* Pd3(PO4)2(112) slab (P212121, no. 19), from the bulk band edges: ML-r²SCAN ionization energy 6.8 eV
* CaLa3VO8 (Cmcm), (111) surface, from the bulk band edges: ML-HSE06 ionization energy 6.4 eV
* Hf2Ni2InSb(110) slab (I-42d, no. 122), from the bulk band edges: ML-HSE06 ionization energy 4.4 eV
* Cs2TaO2(BO3) (Cmcm, no. 63), (110) face, from the bulk band edges: ML-HSE06 ionization energy 5.4 eV
* TbSc3TeS2O13(131) slab (Fmmm, no. 69), from the bulk band edges: ML-r²SCAN (remark: 4f levels left out) ionization energy 6.6 eV
* Sr6CaZr(YO3)6(3-2-12) slab (R-3, no. 148), from the bulk band edges: ML-HSE06 ionization energy 5.7 eV
* Sr7Ca4W2Re2O24(001) slab (I41/a, no. 88), from the bulk band edges: ML-HSE06 ionization energy 5.5 eV
* Al5C3N(11-22) slab (P63mc, no. 186), from the bulk band edges: ML-HSE06 ionization energy 4.5 eV
* Hg4InGa7O16(02-21) slab (R-3m, no. 166), from the bulk band edges: ML-HSE06 ionization energy 7.3 eV
* Li5Fe5Cr2O12(001) slab (C2, no. 5), from the bulk band edges: ML-HSE06 ionization energy 3.9 eV
* RuSi2 (Fddd), (001) surface, from the bulk band edges: ML-r²SCAN ionization energy 4.3 eV
* SrCoHf2O6(010) slab (C2/c, no. 15), from the bulk band edges: ML-r²SCAN+U ionization energy 5.4 eV
* NaZn6Mo16TcO56(10-1) slab (P1, no. 1), from the bulk band edges: ML-HSE06 ionization energy 7.6 eV
* NdN5(100) slab (P21/m, no. 11), from the bulk band edges: ML-r²SCAN (remark: 4f levels left out) ionization energy 6.1 eV
* CaAc2O4 (Fd-3m), (110) surface, from the bulk band edges: ML-r²SCAN ionization energy 4.1 eV
* Ga2AsP(110) slab (I-42d, no. 122), from the bulk band edges: ML-HSE06 ionization energy 5.5 eV